Estimated by a model fitted to DFT

Crystal  Symmetry  Case  Functional  Remark  Result
h-BN  P63/mmc  Mo_B-Li_i complex  ML-HSE06  shallow levels aren't counted  -1/-2 ionization level above the VBM 5.52 eV
tetragonal SrTiO3  -  interstitial F with one N atom in place of a host O atom as its nearest neighbour  ML-estimated HSE06  shallow levels aren't counted  transition level above valence band (+2/+1) 1.64 eV
C  Fd-3m  Ca on C's site next to interstitial Na  ML-estimated HSE06  -  binding energy (positive if they attract) (between neutral defects) 5.87 eV
ZB InP  -  Si-on-In substitution directly beside Nb substituting for In  ML-HSE06  -  binding energy (positive if they attract) (between neutral defects) 0.06 eV
Hf0.5Zr0.5O2 in hafnia's polar orthorhombic form, with Hf and Zr in alternate (001) planes  -  lithium atom at an interstitial site beside an iron atom occupying a hafnium site  estimated HSE06  shallow levels aren't counted  transition level above valence band (0/-1) 2.97 eV
tetragonal SnO  -  single Re atom replacing Sn paired with the K-on-Sn substitution at nearest-neighbour distance  ML-estimated HSE06  -  binding energy (Fermi level at mid-gap) 0.65 eV
TiO2  -  interstitial Ge atom in the 0 charge state, anatase  surrogate HSE06  -  migration barrier 1.01 eV
silicon  -  nearest-neighbor pair of a N interstitial and a Zn_Si substitution  ML-predicted HSE06  shallow levels aren't counted  transition level for +1/0 relative to the VBM 0.28 eV
4H-SiC  P63mc  Bi on C's site next to Ti on Si's site  surrogate HSE06  -  fixed-charge binding energy for Bi_C(0) + Ti_Si(0) → Bi_C–Ti_Si(0) 1.1 eV
monoclinic Ga2O3  -  nearest-neighbor pair of Te at an O site and Ag in place of one Ga atom  estimated HSE06  shallow levels aren't counted  ε(0/-2) − E_V 2.66 eV
InGaZnO4  P2/m  first-neighbour pair formed by a single As atom replacing In and the Mn-on-In substitution, an ordered alloy  surrogate HSE06  -  binding energy with pair and constituents neutral 0.12 eV
monoclinic HfO2  P21/c  Ti substituting for Hf and an extra Ni atom between lattice sites on neighbouring sites  surrogate HSE06  -  binding energy of the complex formed via Ti_Hf(0) + Ni_i(+1) → Ti_Hf–Ni_i(+1) 0.41 eV
baddeleyite (ZrO2)  -  fluorine atom at an interstitial site next to interstitial nitrogen  surrogate HSE06  shallow levels aren't counted  CBM-referenced depth of ε(+3/+2) 4.68 eV
Si2N2O  Cmc21  Fe atom at an interstitial site beside a Zn atom occupying a Si site  ML-estimated HSE06  -  complex binding energy, Zn_Si(-1) + Fe_i(+1) → Zn_Si–Fe_i(0) 2.31 eV
In0.5Ga0.5As, with In and Ga in alternate (001) planes (the real alloy is mostly random)  -  Cu_Ga-Fe_In complex  surrogate HSE06  -  energy gain upon Cu_Ga(-1) + Fe_In(0) → Cu_Ga–Fe_In(-1) 0.17 eV
AlAs  F-43m  B migration by the interstitial mechanism, zinc-blende, charge 0  estimated r2SCAN  -  migration barrier 0.77 eV
wurtzite ZnO  P63mc  Ta-on-Zn substitution adjacent to the Ge_Zn substitutional defect  ML-HSE06  -  binding energy associated with Ge_Zn(+2) + Ta_Zn(+1) → Ge_Zn–Ta_Zn(+3) -0.61 eV
SiO2  -  0 state of P_O with a neighbouring V_O, α-quartz  ML-predicted r2SCAN  -  migration barrier 4.29 eV
wurtzite GaN  -  complex of substitutional C on the Ga site and interstitial O at nearest-neighbour separation  ML-HSE06  -  binding energy (Fermi level at mid-gap) 1.42 eV
MgO  Fm-3m  Co migration by the interstitial mechanism, rock-salt, charge +2  ML-predicted HSE06  -  migration barrier 0.6 eV
Ir  Fm-3m  mobile interstitial He, fcc  ML-predicted r2SCAN  -  migration barrier 0.26 eV
Sc2O3  Ia-3  Fe_Sc + V_Sc complex [-2], bixbyite  ML-HSE06  -  migration barrier 2.42 eV
α-Al2O3  -  complex of La at an Al site and substitutional S on the O sublattice  estimated HSE06  shallow levels aren't counted  transition level above valence band (+4/+2) 0.86 eV
β-Si3N4  -  Ag on Si's site next to Sn on Si's site  estimated HSE06  shallow levels aren't counted  (-3/-5) level measured from the valence band maximum 5.16 eV